Surrogate-model predictions

| Crystal | System | Functional | Migration barrier [eV] |
|---|---|---|---|
| 3C-carborundum | interstitial W (W_{i}) diffusion, net charge 0 | ML-estimated DFT-HSE06 | 2.25 |